According to ML-r2SCAN meta-GGA, the neutral Pd vacancy in Ti₂FePd in Fm3̄m (Pd-rich conditions) has a formation enthalpy of 2.14 eV.
At the ML-r2SCAN meta-GGA level, an isolated Au solute atom in tin in I4₁/amd shows an impurity solution energy relative to its pure element of 0.14 eV.
According to ML-r2SCAN+rVV10, CaY₃Se₄ in I4/mmm has a direction-averaged coefficient of linear thermal expansion (CLTE) at 300 K of 12.5 10⁻⁶/K.
According to ML-HSE06 hybrid DFT, NaGaTeO in Pna2₁ has a predicted band-gap energy of 3.03 eV.
At the ML-r2SCAN meta-GGA level, ScZn₃ in P4̄3m shows a bulk modulus K of 89 GPa.
According to ML-HSE06 hybrid DFT, Si₀.₇₆Ta₀.₁₆Mg₀.₀₈O₁.₀₂N₀.₆₅ glass (remark: a learned potential made the glass) has a predicted band gap Eg including band-tail states of 3.42 eV.
At the ML-r2SCAN meta-GGA level, La₁₅Pr₅Zn₄Pt₄Rh₁₂ in P4/mmm (remark: 4f levels left out) shows a predicted band-gap energy of 0.00 eV.
At the ML-r2SCAN+rVV10 with HSE06 band edges level, Pm-3m TmIn3(110) on R-3c LaAlO3(10-14) (remark: this method failed a lab check; 4f levels left out) shows an electron injection barrier of 0.96 eV.